Sn2Te5 in R3m; ML-r²SCAN+rVV10 (remark: without LO-TO splitting); highest optical phonon frequency at Γ 167 cm⁻¹
Mo2CH in P-3m1; ML-DFT-r2SCAN; average linear thermal expansivity at T = 300 K 6.6 10⁻⁶/K
NdCd(110)/BeO(11-20) Schottky contact; ML-r²SCAN+rVV10 with HSE06 band edges (remark: this method failed a lab check; 4f levels left out); electron injection barrier 4.35 eV
RbNdSe<sub>2</sub>(0001) on a Bi<sub>2</sub>MgO<sub>6</sub>(110) substrate; ML-r²SCAN+rVV10 (remark: this method failed a lab check); interface separation energy 1.08 J m⁻²